# Predictions of a model fitted to DFT for materials that may not exist

| crystal | space group | system | theory | remark | result |
|---|---|---|---|---|---|
| molybdenum tungsten carbide (Mo<sub>2</sub>WC<sub>2</sub>) | Pnma | - | ML-r2SCAN meta-GGA | - | phonon-limited resistivity at 300 K 43 μΩ cm |
| Ce3Tl2PbS6O24 | P4mm | - | ML-HSE06 hybrid DFT | - | estimated band gap 1.7 eV |
| Fm-3m NdSb(100) on I-42m Cu2CdSnS4(103) | - | - | ML-r2SCAN+rVV10 with HSE06 band edges | this method failed a lab check; 4f levels left out | electron barrier 0.3 eV |
| intermetallic Sr<sub>5</sub>NiSn<sub>2</sub> | Pbam | - | ML-r2SCAN meta-GGA | - | bulk modulus 28 GPa |
| amorphous Ca<sub>0.9</sub>Al<sub>0.1</sub>O<sub>1.05</sub> on top of 4H-SiC | - | - | ML-r2SCAN with hybrid band edges | a learned potential made the glass; this method failed a lab check | electron barrier -0.4 eV |
| Er<sub>5</sub>Si<sub>3</sub>–Ge(001) interface | - | - | ML-r2SCAN with HSE06 band edges | this method failed a lab check; 4f levels left out | electron barrier 0.3 eV |
| lutetium tin sulfide (Lu<sub>2</sub>SnS<sub>5</sub>) | Imm2 | neutral S vacancy defect, S-rich | ML-r2SCAN meta-GGA | - | formation energy 1.5 eV |
| ZnSeTe (Te content 37.5%)/InGaAs (In content 56.25%) interface on GaAs(110) | - | - | ML-HSE06+SOC | this method failed a lab check | hole barrier from the first layer into the second -0.5 eV |
| Ag2 Br2 Cl5 Se4 Tb1(1 0 0) surface | P1 | - | ML-r2SCAN+rVV10 | 4f levels left out | ionization energy 6.3 eV |
| BeGeP2 | I-42d | Si on P's site | ML-r2SCAN+rVV10 with HSE06 band edges | further charges may be stable | transition level above valence band (0/-1) 0.4 eV |
| film of cubic AlAs(110) on cubic CsPbF<sub>3</sub>(110) | - | - | ML-r2SCAN+rVV10 with HSE06 band edges | - | valence offset (film less substrate) 1.0 eV |
| In<sub>0.75</sub>Ga<sub>0.25</sub>As<sub>0.5</sub>Sb<sub>0.5</sub>/AlP interface on InAs(001) | - | - | ML-HSE06+SOC | this method failed a lab check | hole barrier from the first layer into the second 0.9 eV |
| Fm-3m Rb2O(111) on P-3m1 Pr2O2S(01-11), fit 2 | - | - | ML-r2SCAN+rVV10 | this method failed a lab check | work of separation 0.3 J/m² |
| rhodium gold oxide (Rh<sub>3</sub>AuO) | Pm-3m | (1 1 0) surface | ML-r2SCAN meta-GGA | - | work function 4.9 eV |
| As3 C1 Ca2 Cd2 N1(1 0 3) surface | I-4m2 | from the bulk band edges | ML-HSE06 hybrid DFT | - | ionization energy 4.2 eV |
| rubidium potassium cobalt fluoride (Rb<sub>2</sub>KCoF<sub>6</sub>) | P1 | - | ML-r2SCAN+U and HSE06 | - | electronic permittivity 2.1 |